Calculated results with some random noise added

formula, symmetry, system, theory, remark, result
HfO2, Pca21, F on O's site next to a vacancy of O, approximate HSE06, -, "binding energy Eb (neutral pair from neutral constituents, energy released on pairing) 0.74 eV"
α-Al2O3, "R-3c, #167", N–Cu complex (N_O–Cu_i), approximate HSE06, the host may rearrange around N_O–Cu_i(-2); the host may rearrange around Cu_i(-1), "binding energy Eb ((N_O-Cu_i)[2−] formed from N_O[−] + Cu_i[−], energy released on pairing) 0.42 eV"